Surrogate-model predictions

At the surrogate HSE06 level, interstitial lithium next to an extra, interstitial manganese atom in monoclinic HfO2 (P21/c) (remark: shallow levels aren't counted) shows a E(+4/+3) − E_VBM of 1.84 eV.